About these data: all values are estimated by a machine-learned model of the named method and are neither calculated nor measured. Some random noise has been added.

Going by ML-r2SCAN+rVV10, the impurity-modified work of separation for HfSi(210) (FeB structure) covered first with Mn at an areal density of 6.6 nm^-2 and then with Sn(100) (remark: this method has passed no lab check, and failed one on pairs that react) should be 2.3 J/m².
Using ML-HSE06, we find that the pairwise binding energy for the Cl-on-Te substitution paired with one Cl atom in place of a host Te atom at nearest-neighbour distance in zinc-blende CdTe (remark: all defects neutral) is 0.6 eV.
Applied to a single Sn2V defect in Si, ML-HSE06 gives the total binding energy (fully separated minus clustered, neutral charge states throughout) as 2.03 eV.
In ML-HSE06, the pairing energy (isolated neutral defects minus neutral pair, positive if bound) associated with the nearest-neighbour configuration of interstitial Sc and the Ag_Ti substitutional defect in TiO2 (P42/mnm) is about 5.31 eV.
The ML-HSE06 result for the binding energy (separated minus paired, all defects neutral) of the first-neighbour pair formed by an extra Pd atom between lattice sites and a single S atom replacing C in SiC (F-43m) is about 1.3 eV.
This section concerns the interface between Tl(0001) and α-cristobalite-type SiO2(001) containing 8.3 atoms/nm² of F (remark: this method failed a lab check: a work of adhesion's change between two substrates), whose work of separation in ML-r2SCAN+rVV10 is about 1.8 J/m2.
The ML-HSE06 result for the defect-pair binding energy of a pair of adjacent defects in BN (P63/mmc) comprising interstitial Ni and Al on the B sublattice (remark: all defects neutral) is 1.67 eV.
If you need the binding energy (neutral pair relative to its separate neutral parts, positive if bound) for a single Co interstitial and one Ca atom in place of a host Si atom side by side in SiGe, ordered as zinc blende (the real alloy is random), ML-HSE06 gives 1.91 eV.
For In(101) in contact with rock salt-type LiF(110) across an interface containing C at a coverage of 3/4 ML (remark: this method failed a lab check: a work of adhesion's change between two substrates), we find the ML-r2SCAN+rVV10 relaxed film-substrate work of separation to be about 0.5 J/m2.
Based on ML-HSE06, the defect-pair binding energy (all species neutral, positive for attraction) for a defect pair in ZrSiO4 (I41/amd) with the Ru_Si substitutional defect next to one Co atom in an interstitial position is estimated at 5.25 eV.
For reference, the ML-HSE06 interstitial trapping energy for Si (Fd-3m) containing one N atom in an interstitial position attached to a vacancy decorated with one Zn on adjacent substitutional sites (remark: all defects neutral) is about 4.25 eV.
The predicted binding energy for a defect pair in SiGe, ordered as zinc blende (the real alloy is random) with Ta at a site normally held by Ge next to substitutional Zr on the Si site (remark: all defects neutral), using ML-HSE06, is 2.1 eV.
Q: What is the ML-r2SCAN relaxed interfacial work of separation for a film of TiN(001) on VB(101) (CrB structure) with N at a coverage of 0.44 ML at the interface (remark: not checked against measurements)? A: about 1.4 J/m².
Our ML-r2SCAN estimate of the relaxed separation energy per unit area for an overlayer of Cr(110) on Y2SiO5(001) (X2 oxyorthosilicate structure) with Cl at 0.46 monolayer coverage at the buried interface (remark: not checked against measurements) is 0.11 J/m².
Property: pair stabilization energy (energy saved by combining two neutral defects into a neutral complex); system: Y occupying one Ge site paired with Bi on the Si sublattice at nearest-neighbour distance in SiGe, ordered as zinc blende (the real alloy is random); ML-HSE06 value: 2.07 eV.
For the neutral complex binding energy of the 1NN complex of the Ru_i defect with Li occupying one Zr site in monoclinic ZrO2, ML-HSE06 yields about 6.25 eV.
What does ML-r2SCAN give for the solute segregation energy (energy with the dopant at its preferred interface site less that with it in the semiconductor) of the Li interstitial at an interface site in the PdGe/Ge(001) stack (remark: an idealized interface)? about -0.9 eV.
